ML-r2SCAN and HSE06 predicts that Cu7PSe6 in Pna21 has a static dielectric constant of 12.7.